These calculated values have been blurred a little, so none is exact

With approximate HSE06 hybrid DFT, we obtain for N on O's site next to interstitial H in α-quartz SiO2 (P3221) a complex binding energy (positive if bound) for N_O^{0} + H_i^{+1} -> (N_O-H_i)^{+1} of 1.33 eV.

With approximate r2SCAN meta-GGA, we obtain for v_Sn-mediated Ti_Sn diffusion in rutile SnO2 (4- charge state) a [0 0 1] migration barrier of 3.18 eV.

Calculations on Ge on Al's site next to Ge on Al's site in α-Al2O3 (R-3c) with approximate HSE06 hybrid DFT yield a complex binding energy (positive if bound) for Ge_Al^{-1} + Ge_Al^{-1} -> (Ge_Al-Ge_Al)^{-2} of 0.07 eV.

With approximate HSE06 hybrid DFT, we obtain for the N–Zn complex (NO–ZnIn) in bixbyite In2O3 a (+3/+2) thermodynamic transition level above the valence band edge of 1.36 eV.

With approximate r2SCAN meta-GGA, we obtain for vanadium diffusing interstitially in wurtzite BeO (2+ charge state, unpaired electrons: 3) an E_m in the (0 0 1) plane of 1.93 eV.

Calculations on the vacancy–H complex (v_Hf–H_i) in monoclinic ordered Hf0.5Zr0.5O2 (Pc, No. 7) (ordered mixed crystal) with approximate HSE06 hybrid DFT (remark: the host may rearrange around v_Hf–H_i(+2); a lower state of v_Hf–H_i(+2) may be missing; the host may rearrange around v_Hf–H_i(+1)) yield a (+2/+1) thermodynamic transition level below the conduction band edge of 4.89 eV.

With approximate HSE06 hybrid DFT, we obtain for Lu on Hf's site next to interstitial Cu in monoclinic HfO2 (P21/c) a complex binding energy (positive if bound) for Lu_Hf^{-1} + Cu_i^{-1} -> (Lu_Hf-Cu_i)^{-2} of -0.1 eV.

With approximate HSE06 hybrid DFT, we obtain for the Be–S complex (BeB–SN) in c-BN a complex binding energy (positive if bound) for E_F = E_v + E_g/2 of 0.99 eV.

Calculations on a missing Zn atom (VZn) in ZnO with approximate HSE06 hybrid DFT yield a (+1/0) thermodynamic transition level above the valence band edge of 0.29 eV.

With approximate HSE06 hybrid DFT, we obtain for the Sc–vacancy complex (ScZr–VO) in monoclinic ZrO2 a (0/-1) thermodynamic transition level below the conduction band edge of 0.83 eV.

With approximate HSE06 hybrid DFT, we obtain for the H–O complex (H_i–O_i) in hexagonal La2O3 (P-3m1, No. 164) a complex binding energy (positive if bound) for H_i^{+1} + O_i^{-2} -> (H_i-O_i)^{-1} of 0.54 eV.

With approximate HSE06 hybrid DFT, we obtain for the Ge–In complex (GeGa–InGa) in monoclinic Ga2O3 a complex binding energy (positive if bound) for neutral defects of -0.04 eV.